{"formula": "triclinic C22H30CuN4O14S2", "sg": "No. 2", "xc": "ML-r2SCAN+rVV10", "hole effective mass along c [m₀]": 6.4}
{"formula": "K3La3ZrSe8", "sg": "R-3m", "xc": "ML-r2SCAN+rVV10 shifted to the HSE06 gap", "refractive index for 589 nm light polarised parallel to the c-axis": 2.31}
{"formula": "orthorhombic PtCo14Ir", "sg": "No. 38", "xc": "ML-r²SCAN", "D_calc [g/cm3]": 11.1}
{"formula": "VMnRh2", "sg": "P4/mmm", "xc": "ML-r²SCAN", "P(E_F) [%]": -46}